Estimates for ideal, clean interfaces

When AgInSe2(101) on a ZnPtF6(01-12) substrate is calculated with surrogate r2SCAN+rVV10, the separation work is 0.44 J m⁻².
When Fm-3m NaF(100) on Fm-3m Rb2TeCl6(100) is calculated with surrogate r2SCAN+rVV10, the separation work is 0.18 J m⁻².
We ran surrogate r2SCAN+rVV10 on RhTe(10-11) on a TaN(10-10) [P-6m2] substrate and found that its separation work is 1.25 J m⁻².
When Pt3Ge(211) on a ZrGe2(021) substrate is calculated with surrogate r2SCAN+rVV10, the separation work is 2.81 J m⁻².
We ran surrogate r2SCAN+rVV10 on ZrS2(0001) on a HgCdTe2(112) [zincblende (110)] substrate and found that its separation work is 0.2 J m⁻².
When Ni3S2(21-31) on a NaBr(110) substrate is calculated with surrogate r2SCAN+rVV10 (remark: this method failed a lab check: work of separation), the separation work is 0.37 J m⁻².
When the Cu(001)/Ta-terminated Ta2AlC(0001) interface is calculated with surrogate r2SCAN+rVV10 (remark: this method has passed no lab check, and failed one on pairs that react), the ideal work of separation (W_sep) is 4.62 J m⁻².
We ran surrogate r2SCAN+rVV10 on CaBr2(010) on a Sr4P2O(001) substrate and found that its separation work is 0.39 J m⁻².
When the Pd(001)/Co-terminated CoSi(111) interface is calculated with surrogate r2SCAN+rVV10 (remark: this method has passed no lab check, and failed one on pairs that react), the ideal work of separation (W_sep) is 3.98 J m⁻².
We ran surrogate r2SCAN+rVV10 on Os(10-10) on an AlTaO4(001) substrate (remark: this method failed a lab check: work of separation) and found that its separation work is 1.75 J m⁻².
We ran surrogate r2SCAN+rVV10 on Ti3O(0001) on a Co2MnSi(111) substrate and found that its separation work is 4.87 J m⁻².
When NbGa3(112) on a Dy(10-11) substrate is calculated with surrogate r2SCAN+rVV10, the separation work is 2.72 J m⁻².
When PtSn2(110) on a Sb2S3(100) substrate is calculated with surrogate r2SCAN+rVV10 (remark: this method failed a lab check: work of separation), the separation work is 0.38 J m⁻².
We ran surrogate r2SCAN+rVV10 on Pd3Sn(110) on a KMgH3(110) substrate (remark: this method failed a lab check: work of separation) and found that its separation work is 2.12 J m⁻².
We ran surrogate r2SCAN+rVV10 on IrF3(01-12) on a K3AuO(110) substrate and found that its separation work is 1.19 J m⁻².
When Zn(0001) on a Sr2Ta2O7(010) substrate is calculated with surrogate r2SCAN+rVV10 (remark: this method failed a lab check: work of separation), the separation work is 0.52 J m⁻².
When the Ir(001)/Na2O(110) interface is calculated with surrogate r2SCAN+rVV10 (remark: this method failed a lab check: a work of adhesion's change between two substrates), the ideal work of separation (W_sep) is 1.72 J m⁻².
When TiO(001) on a ZrTe(10-10) substrate is calculated with surrogate r2SCAN+rVV10, the separation work is 1.19 J m⁻².
When Nb2AlC(0001) on a NbPd3(112) substrate is calculated with surrogate r2SCAN+rVV10, the separation work is 4.59 J m⁻².
When β-W(100) on a NdBO3(101) substrate is calculated with surrogate r2SCAN+rVV10 (remark: this method failed a lab check: work of separation), the separation work is 1.68 J m⁻².
We ran surrogate r2SCAN+rVV10 on TiN(100) on a Ti3Al(10-10) substrate and found that its separation work is 3.17 J m⁻².
We ran surrogate r2SCAN+rVV10 on ZnO(10-10) on a BaCO3(001) substrate and found that its separation work is 1.09 J m⁻².
When YCo5(10-10) on a Ba3As2O8(0001) substrate is calculated with surrogate r2SCAN+rVV10 (remark: this method failed a lab check: work of separation), the separation work is 0.96 J m⁻².
We ran surrogate r2SCAN+rVV10 on Cmcm CrB(021) on Fm-3m KH(110) (remark: this method failed a lab check: work of separation) and found that its separation work is 1.12 J m⁻².